(10-12)-oriented Sr12In6Ga2Sn9Ge3 surface (space group P63/mcm) by ML-r2SCAN meta-GGA → work function φ 3.22 eV
(013)-oriented V3Rh3Pt2 surface (space group Immm) by ML-r2SCAN meta-GGA → work function φ 4.53 eV